All results below come from a machine-learned surrogate that estimates what the named method would give; none is a calculation or measurement. Some random noise has been added.

With surrogate HSE06, the neutral-pair binding energy for the nearest-neighbour pair of the Al interstitial and Ni on the La sublattice in rhombohedral LaAlO3 is 5.23 eV.
Surrogate HSE06 defect-defect binding energy for interstitial N in the first coordination shell of an interstitial Al atom in ZrO2 (P21/c) (remark: all defects neutral): about 4.0 eV.
Note that the surrogate HSE06 defect-pair binding energy for a single Hf atom replacing Ga and one Mn atom in an interstitial position side by side in GaSb (F-43m) (remark: all defects neutral) is about 0.86 eV.
With exchange and correlation described by surrogate HSE06, the binding energy for interstitial W and one Te atom in place of a host N atom in adjacent positions in the wurtzite GaN lattice (remark: all defects neutral) is 0.30 eV.
